ML-r2SCAN with hybrid band edges gives the Sc2Hf2O7–4H-SiC interface (remark: a learned potential made the glass; this method failed a lab check) an E_c(Sc2Hf2O7) - E_c(4H-SiC) of 0.73 eV.

ML-r2SCAN with hybrid band edges gives amorphous Mg0.6Hf0.4O1.4 on Si (remark: a learned potential made the glass; this method failed a lab check) an E_c(Mg0.6Hf0.4O1.4) - E_c(Si) of 1.61 eV.

ML-r2SCAN with hybrid band edges gives the Ga0.5Ta0.5O1.22N0.52–4H-SiC interface (remark: a learned potential made the glass; this method failed a lab check) an E_c(Ga0.5Ta0.5O1.22N0.52) - E_c(4H-SiC) of -0.05 eV.

ML-r2SCAN with hybrid band edges predicts that the Al0.5Sn0.5O1.5N0.17–single-layer WS2 interface (remark: a learned potential made the glass; this method failed a lab check) has an E_c(Al0.5Sn0.5O1.5N0.17) - E_c(WS2) of -0.52 eV.

ML-r2SCAN with hybrid band edges predicts that amorphous Y0.7Ta0.3O1.8 on GaN (remark: a learned potential made the glass; this method failed a lab check) has an E_c(Y0.7Ta0.3O1.8) - E_c(GaN) of 1.58 eV.

ML-r2SCAN with hybrid band edges predicts that the Mg0.7In0.3O1.15–4H-SiC interface (remark: a learned potential made the glass; this method failed a lab check) has an E_c(Mg0.7In0.3O1.15) - E_c(4H-SiC) of -1.47 eV.

ML-r2SCAN with hybrid band edges gives amorphous Hf0.8Pr0.2O1.9 on GaN (remark: a learned potential made the glass; this method failed a lab check; 4f levels left out) an E_c(Hf0.8Pr0.2O1.9) - E_c(GaN) of 1.83 eV.

ML-r2SCAN with hybrid band edges predicts that the Hf0.7Sr0.3O1.7–Ge interface (remark: a learned potential made the glass; this method failed a lab check) has an E_c(Hf0.7Sr0.3O1.7) - E_c(Ge) of 2.79 eV.

ML-r2SCAN with hybrid band edges predicts that the HfO2–GaN interface (remark: a learned potential made the glass; this method failed a lab check) has an E_c(HfO2) - E_c(GaN) of 1.88 eV.

ML-r2SCAN with hybrid band edges gives the Zn0.6Hf0.4O1.02N0.25–single-layer MoSe2 interface (remark: a learned potential made the glass; this method failed a lab check) an E_c(Zn0.6Hf0.4O1.02N0.25) - E_c(MoSe2) of 1.22 eV.

ML-r2SCAN with hybrid band edges gives the Si0.6B0.4O1.8–Si interface (remark: a learned potential made the glass; this method failed a lab check) an E_c(Si0.6B0.4O1.8) - E_c(Si) of 3.45 eV.

ML-r2SCAN with hybrid band edges predicts that amorphous Ti0.8B0.2O1.38As0.35 on GaN (remark: a learned potential made the glass; this method failed a lab check) has an E_c(Ti0.8B0.2O1.38As0.35) - E_c(GaN) of 0.78 eV.

ML-r2SCAN with hybrid band edges predicts that the Ti0.6Si0.4O1.22N0.52–InAs interface (remark: a learned potential made the glass; this method failed a lab check) has an E_c(Ti0.6Si0.4O1.22N0.52) - E_c(InAs) of 2.22 eV.

ML-r2SCAN with hybrid band edges predicts that the Si0.6Lu0.4O1.8–InSb interface (remark: a learned potential made the glass; this method failed a lab check) has an E_c(Si0.6Lu0.4O1.8) - E_c(InSb) of 4.07 eV.

ML-r2SCAN with hybrid band edges predicts that the Sm0.7La0.3O1.29N0.14–GaN interface (remark: a learned potential made the glass; this method failed a lab check; 4f levels left out) has an E_c(Sm0.7La0.3O1.29N0.14) - E_c(GaN) of 1.16 eV.

ML-r2SCAN with hybrid band edges gives the Y0.7N0.3O1.8–4H-SiC interface (remark: a learned potential made the glass; this method failed a lab check) an E_c(Y0.7N0.3O1.8) - E_c(4H-SiC) of 0.16 eV.

ML-r2SCAN with hybrid band edges gives the YO1.71C0.19–single-layer WS2 interface (remark: a learned potential made the glass; this method failed a lab check) an E_c(Y1O1.71C0.19) - E_c(WS2) of 3.15 eV.

ML-r2SCAN with hybrid band edges gives amorphous Sc0.7Ga0.3O1.5 on SiGe (remark: a learned potential made the glass; this method failed a lab check) an E_c(Sc0.7Ga0.3O1.5) - E_c(SiGe) of 1.64 eV.

ML-r2SCAN with hybrid band edges predicts that the Ti0.9Ta0.1O2.05–single-layer MoSe2 interface (remark: a learned potential made the glass; this method failed a lab check) has an E_c(Ti0.9Ta0.1O2.05) - E_c(MoSe2) of 0.04 eV.

ML-r2SCAN with hybrid band edges predicts that the Hf0.6Mg0.4O1.6–Ge interface (remark: a learned potential made the glass; this method failed a lab check) has an E_c(Hf0.6Mg0.4O1.6) - E_c(Ge) of 2.86 eV.

ML-r2SCAN with hybrid band edges predicts that amorphous Si0.6Al0.4O1.8 on Ge (remark: a learned potential made the glass; this method failed a lab check) has an E_c(Si0.6Al0.4O1.8) - E_c(Ge) of 4.12 eV.

ML-r2SCAN with hybrid band edges gives the Nb0.6Hf0.4O2.3–GaN interface (remark: a learned potential made the glass; this method failed a lab check) an E_c(Nb0.6Hf0.4O2.3) - E_c(GaN) of 0.98 eV.

ML-r2SCAN with hybrid band edges gives amorphous La0.8Si0.2O1.6 on monolayer MoSe2 (remark: a learned potential made the glass; this method failed a lab check) an E_c(La0.8Si0.2O1.6) - E_c(MoSe2) of 3.39 eV.

ML-r2SCAN with hybrid band edges predicts that the La0.6Sc0.4O1.5–InAs interface (remark: a learned potential made the glass; this method failed a lab check) has an E_c(La0.6Sc0.4O1.5) - E_c(InAs) of 3.37 eV.

ML-r2SCAN with hybrid band edges gives the Ca0.6Si0.4O1.4–GaN interface (remark: a learned potential made the glass; this method failed a lab check) an E_c(Ca0.6Si0.4O1.4) - E_c(GaN) of 2.45 eV.

ML-r2SCAN with hybrid band edges gives the Be2Y2O5–single-layer WS2 interface (remark: a learned potential made the glass; this method failed a lab check) an E_c(Be2Y2O5) - E_c(WS2) of 3.30 eV.

ML-r2SCAN with hybrid band edges gives the GexZr1−xO2 (x = 0.6)–GaP interface (remark: a learned potential made the glass; this method failed a lab check) an E_c(Ge0.6Zr0.4O2) - E_c(GaP) of 0.96 eV.

ML-r2SCAN with hybrid band edges gives amorphous Hf0.6Al0.4O1.8 on monolayer MoSe2 (remark: a learned potential made the glass; this method failed a lab check) an E_c(Hf0.6Al0.4O1.8) - E_c(MoSe2) of 1.95 eV.

ML-r2SCAN with hybrid band edges predicts that amorphous Ta0.7Sm0.3O1.34N0.57 on 4H-SiC (remark: a learned potential made the glass; this method failed a lab check; 4f levels left out) has an E_c(Ta0.7Sm0.3O1.34N0.57) - E_c(4H-SiC) of -0.30 eV.

ML-r2SCAN with hybrid band edges gives the Ti0.9P0.1O2.05–Si3Ge interface (remark: a learned potential made the glass; this method failed a lab check) an E_c(Ti0.9P0.1O2.05) - E_c(Si3Ge) of 0.45 eV.

ML-r2SCAN with hybrid band edges gives the InxGe1−xO (x = 0.7)–single-layer WSe2 interface (remark: a learned potential made the glass; this method failed a lab check) an E_c(In0.7Ge0.3O1) - E_c(WSe2) of -1.04 eV.

ML-r2SCAN with hybrid band edges predicts that the Nd0.6B0.4O1.09N0.27–SiGe interface (remark: a learned potential made the glass; this method failed a lab check; 4f levels left out) has an E_c(Nd0.6B0.4O1.09N0.27) - E_c(SiGe) of 2.18 eV.